GaCu<sub>7</sub> in Pmmm was studied in ML-DFT (r2SCAN), where its Debye velocity equals 2.7 km/s.

Within ML-DFT (r2SCAN), K4SeO5 in C2/c is found to have a Debye velocity of 2.7 km/s.

Within ML-DFT (r2SCAN), Rb<sub>3</sub>ScB<sub>2</sub>O<sub>6</sub> in P2<sub>1</sub>/c is found to have a Debye velocity of 2.8 km/s.

Within ML-DFT (r2SCAN), RhCo3Ir2 in P-3m1 is found to have a Debye velocity of 3.3 km/s.

Ir<sub>2</sub>GaO<sub>6</sub> in P2<sub>1</sub>/m was studied in ML-DFT (r2SCAN), where its Debye velocity equals 3.6 km/s.

AlHf<sub>8</sub> in I4/mmm was studied in ML-DFT (r2SCAN), where its Debye velocity equals 2.3 km/s.

Within ML-r2SCAN+rVV10, La<sub>8</sub>Sc<sub>2</sub>Mn<sub>3</sub>Sb<sub>2</sub>W<sub>12</sub> in R3 is found to have a Debye velocity of 2.2 km/s.

Within ML-DFT (r2SCAN), In3O4 in P1 is found to have a Debye velocity of 3.1 km/s.

Mg4Zn3Ga2 in P222 was studied in ML-DFT (r2SCAN), where its Debye velocity equals 2.7 km/s.

Within ML-r2SCAN+U, V<sub>7</sub>AlBa<sub>24</sub>O<sub>40</sub> in I-4m2 is found to have a Debye velocity of 2.8 km/s.

Within ML-DFT (r2SCAN), Ru<sub>6</sub>NiCoY<sub>4</sub> in R-3m is found to have a Debye velocity of 2.4 km/s.

Fe<sub>2</sub>ZnBa<sub>5</sub> in I4/mcm was studied in ML-DFT (r2SCAN), where its Debye velocity equals 1.4 km/s.